Machine-learning estimates, not calculations

Compound	Space group	System	Functional	Remark	Result
monoclinic ZrO2	P21/c	vacancy on the zirconium site next to a carbon interstitial	estimated HSE06	shallow levels aren't counted	(0/-2) level measured from the valence band maximum 3.51 eV
θ-Al2O3	-	Mg on Al's site next to Y on Al's site	surrogate HSE06	shallow levels aren't counted	(0/-1) level measured from the valence band maximum 0.89 eV
monoclinic HfO2	-	Na on the Hf sublattice directly beside one Zr atom in place of a host Hf atom	surrogate HSE06	shallow levels aren't counted	E(+1/0) − E_VBM 0.63 eV
rutile SnO2	-	interstitial Be and an extra Co atom between lattice sites side by side	ML-estimated HSE06	shallow levels aren't counted	+5/+4 level relative to the VBM 0.19 eV